Calculated results with some random noise added

- monoclinic ZrO2, Si replacing a Zr atom: approximate HSE06 +1/0 level relative to the VBM 0.83 eV
- monoclinic HfO2, nearest-neighbour pair of a single H interstitial and a single O interstitial: approximate HSE06 transition level above valence band (-1/-3) 4.35 eV